face-centered cubic Li, dilute Ta dopant by ML-r²SCAN => solution energy relative to the elemental solute 1.8 eV
TlCoInF6 (P42nm) by ML-r²SCAN+U => effective mass of holes 15 mₑ
ZrMo2 on 3C-SiC(110) by ML-r²SCAN with HSE06 band edges (remark: this method failed a lab check) => electron barrier height 0.5 eV
a-Fe-Ga-Zr (28 at.% Ga and 12 at.% Zr, balance Fe) by ML-r²SCAN (remark: a learned potential made the glass; the modulus is about 15% above a fully relaxed glass's) => elastic modulus 116 GPa
orthorhombic CaLa₂Al₇Rh₂ (Pna2₁, No. 33) by ML-r²SCAN => unscreened plasma frequency 2.7 eV
rhombohedral Ag₃Cr₃Te₈ (R3̄m, No. 166) by ML-r²SCAN => B_0 54 GPa
melt-quenched amorphous Ge-As-Te (32 at.% As and 19 at.% Te, balance Ge) by ML-r²SCAN with HSE06's shift (remark: a learned potential made the glass; this method failed a lab check) => predicted band gap energy by the Tauc method 0.4 eV
trigonal NiPt₃Zn₂H₂ (P3̄m1, No. 164) by ML-r²SCAN => ΔE_f -0.2 eV/atom
Cs2UO2Cl4 (C2/m), (001) surface by ML-r²SCAN => surface energy per unit area 0.1 J m⁻²
MgTe2 (Pnnm), interstitial Mg by ML-r²SCAN+rVV10 with HSE06 band edges (remark: further charges may be stable) => (+1/0) CTL above the VBM 1.1 eV
Tl(0001) coating on BeAl₂O₄(101) by ML-r²SCAN+rVV10 (remark: this method failed a lab check) => separation work 0.6 J m⁻²
cubic ReMn₃ (Pm3̄n, No. 223) by ML-PBEsol => G 97 GPa
interface of ZnCdSe (Zn fraction 0.5625) with In₀.₃₇₅Al₀.₅Ga₀.₁₂₅As, strained to MgSe (110) by ML-HSE06 + spin-orbit coupling (remark: this method failed a lab check) => conduction band lineup (second layer measured from the first layer) 0.3 eV
interface of AlGaN (Al fraction 0.125) with InAlN (In fraction 0.125), strained to GaN (101̄0) by ML-HSE06 + spin-orbit coupling (remark: this method failed a lab check) => valence band lineup (first layer measured from the second layer) 0.3 eV
hexagonal MgIrZn₄ (P6/mmm, No. 191) by ML-r²SCAN => unscreened plasma frequency 5.7 eV
Ba4GaTaO8 (Cmmm) by ML-GW (G0W0 from HSE06) => predicted E_gap 5.7 eV
triclinic Ba₄Sr₄CuGe₃Se₈S₄ (P1̄, No. 2), for T = 300 K by ML-r²SCAN => isotopically pure lattice thermal conductivity 0.8 W/mK
Pb(001) coating on WO₃(1̄01) by ML-r²SCAN+rVV10 with HSE06 band edges => electron barrier height 0.1 eV
triclinic Pd₁₃Cu₂ (P1̄, No. 2) by ML-r²SCAN => ΔE_f 0.0 eV/atom
PdSn₄ contact on β-Ga₂O₃(001) by ML-r²SCAN with HSE06 band edges (remark: this method failed a lab check) => electron barrier height 0.9 eV
La2Y3Ni12Sn (R3m), (0001) surface by ML-r²SCAN => E_vac − E_F 3.2 eV
monoclinic Zn₄Ga₆Bi₂Au₅ (C2/m, No. 12) by ML-r²SCAN => predicted E_gap 0.0 eV
orthorhombic CaSn₂Te₃ (Immm, No. 71) by ML-r²SCAN+rVV10 (remark: without LO-TO splitting) => highest-frequency Γ mode without LO–TO splitting 170 cm⁻¹
SbAsO4 (Pbcn) by ML-r²SCAN => G 27 GPa
rhombohedral Y₈CCs₃S₃ (R3̄m, No. 166) by ML-r²SCAN => unscreened plasma frequency 1.6 eV
monoclinic Cu₂SrTiO₄ (C2/m, No. 12) by ML-r²SCAN+U (remark: without LO-TO splitting) => highest-frequency Γ mode without LO–TO splitting 729 cm⁻¹
trigonal TiSe₂(0001) covered by cubic V₃Ge(100) by ML-r²SCAN+rVV10 (remark: this method failed a lab check) => ideal work of separation (W_sep) 1.9 J m⁻²
orthorhombic Ba₃La₁₃ (Amm2, No. 38) by ML-r²SCAN => unscreened plasma frequency 1.7 eV
melt-quenched amorphous W-B-O (cation ratio W:B = 70:30) by ML-r²SCAN with HSE06's shift (remark: a learned potential made the glass; this method failed a lab check) => predicted band gap energy by the Tauc method 4.1 eV
CaHfO3/SrZrO3 on LaInO3(001) by an ML model of a dielectric-dependent hybrid + spin-orbit coupling (remark: this method failed a lab check) => conduction band lineup (second layer measured from the first layer) -0.7 eV
monoclinic ordered ZnSiAs₁.₅P₀.₅ (C2, No. 5), V_As center by ML-r²SCAN with HSE06 band edges (remark: further charges may be stable) => (0/−1) CTL above the VBM 0.8 eV
monoclinic AgZnPO₄ (P2₁/c, No. 14), Mn_Zn center by ML-HSE06 (remark: further charges may be stable) => (+1/0) CTL above the VBM 0.4 eV